Machine-learning estimates, not calculations

| Formula | Symmetry | Case | Method | Binding energy (positive if they attract) (Be_Si(-1) + vanadium_Si(0) → Be_Si–vanadium_Si(-1)) [eV] |
|---|---|---|---|---|
| 4H-SiC | P63mc | complex formed by a beryllium-on-silicon substitution and a vanadium-on-silicon substitution | ML-predicted HSE06 | 1.14 |